Approximate values: calculated results with some random noise added.

The table lists the approximate r²SCAN+rVV10 ideal work of separation (W_sep) for CuZn(110) on MgB2(10−11) (aluminium diboride structure) as about 2.2 J/m2.
The table lists the approximate r²SCAN+rVV10 separation work for a RuO2(100)/AlP(110) junction (remark: this method failed a lab check: work of separation) as about 1.97 J/m2.
For the Ni(001)/Pd2Si(11−21) (Fe2P structure) interface (remark: this method failed its lab check), the ideal work of separation (W_sep) at the approximate r²SCAN+rVV10 level of theory is 4.4 J/m2.
Our approximate r²SCAN+rVV10 estimate of the separation work for a Ho(0001)/YB12(111) junction is 4.82 J/m2.
Note on a BP(111)B/Ca2SnO4(010) junction: separation work with approximate r²SCAN+rVV10 is 2.68 J/m2.
Note on a Sr3Ti2O7(001)/Ga2AsP(001) [zincblende (100)] junction: separation work with approximate r²SCAN+rVV10 is 1.66 J/m2.
Here the separation work for a Sr4P2O(001)/HfSe3(001) junction is given by approximate r²SCAN+rVV10 as 0.56 J/m2.
Applied to the Ga(010)/Hf-terminated HfB2(0001) (aluminium diboride structure) interface, approximate r²SCAN+rVV10 gives the ideal work of separation (W_sep) as 3.26 J/m2.
The approximate r²SCAN+rVV10 result for the separation work of P-3m1 Ti2O(10-10) on I4/mmm TiAl3(101) is about 3.42 J/m2.
Estimated separation work for a MoSi2(001)/Cu2ZnSnSe4(100) junction (remark: this method failed a lab check: work of separation) (approximate r²SCAN+rVV10): 1.31 J/m2.
